The numbers that follow are not calculations or measurements: all are machine-learned estimates of what the specified method would give. Some random noise has been added.

Checked the estimated r2SCAN+rVV10 relaxed separation energy per unit area for Sb(0001) on CuAl2-type W2B(101) with F at 2.00 monolayer coverage trapped beneath the film (remark: this method has passed no lab check, and failed one on pairs that react) and got 0.4 J/m².
What does estimated r2SCAN give for the relaxed work of separation (cost per unit area of detaching the film, with the impurity on the more favourable face) of TiAl(101)/TiSi-ended Mn5Si3-type Ti5Si3(0001) with S at an areal density of 11.5 nm^-2 between film and substrate (remark: not checked against measurements)? 1.5 J/m2.
The estimated r2SCAN+rVV10 prediction for the relaxed work of separation (cost per unit area of detaching the film, with the impurity on the more favourable face) of an interface holding F at an areal density of 3.3 nm^-2 between W(110) and andalusite-type Al2SiO5(001) (remark: this method failed a lab check: a work of adhesion's change between two substrates) is 1.76 J/m2.
Density functional theory with estimated r2SCAN+rVV10 puts the work of separation (relaxed, with the impurity staying on whichever surface gives the lower energy) for the Rh(001)/fluorite-type CaF2(111) stack with O at a coverage of 0.13 ML between the layers (remark: this method failed a lab check: a work of adhesion's change between two substrates) at about 0.6 J/m².
For the La(111)-on-TiN(001) (rock salt structure) interface carrying an amount of Zr equivalent to 1.50 ML (remark: this method has passed no lab check, and failed one on pairs that react), estimated r2SCAN+rVV10 gives the film-substrate work of separation (including relaxation, with the impurity remaining on the surface where it is more stable) as 2.7 J/m2.
Result for the Ag(001)-on-tungsten carbide-type TaN(10-10) interface carrying 6.5 atoms/nm² of N (remark: not checked against measurements), estimated r2SCAN level, work of separation (relaxed, with the impurity staying on whichever surface gives the lower energy): about 1.3 J/m2.
According to estimated r2SCAN+rVV10, the separation energy per unit area (after relaxation, impurity kept on the side that minimizes the energy) for an interface holding N at 1 monolayer coverage between Hf(0001) and FeSi-type CoSi(001) (remark: this method has passed no lab check, and failed one on pairs that react) equals 3.2 J/m2.
Based on estimated r2SCAN, the relaxed separation work for Rh(001) on SnO2(110) (rutile structure) with Cl at 0.77 monolayer coverage where the two meet (remark: not checked against measurements) is estimated at 0.14 J/m².
Entry for Sn(100) deposited over C at 2.8 atoms per nm² on LiF(001) (rock salt structure) (remark: this method failed a lab check: a work of adhesion's change between two substrates): estimated r2SCAN+rVV10 work of separation = 0.2 J/m2.
If estimated r2SCAN+rVV10 is used for Pb(001) on B-ended NbB2(0001) (aluminium diboride structure) with C at 5.0 atoms per nm² between them (remark: this method has passed no lab check, and failed one on pairs that react), the resulting film-substrate work of separation (including relaxation, with the impurity remaining on the surface where it is more stable) is 0.75 J/m2.
For Pb(001) bonded to LiNbO3(11-20) (lithium niobate structure) with a sheet density of 1.3e15 H atoms per cm² in between (remark: this method failed a lab check: a work of adhesion's change between two substrates), the estimated r2SCAN+rVV10 relaxed work of separation is about 0.3 J/m².
Applied to Re(0001) on rutile-type TiO2(101) with 6.0e14 atoms/cm² of O between them (remark: this method failed a lab check: a work of adhesion's change between two substrates), estimated r2SCAN+rVV10 gives the work of separation as 1.18 J/m².
For Ca(111) on Ti-ended Ti2AlC(0001) (211 MAX structure) with 13.5 atoms/nm² of S where the two meet (remark: this method has passed no lab check, and failed one on pairs that react), the work of separation expected from estimated r2SCAN+rVV10 is 3.2 J/m².
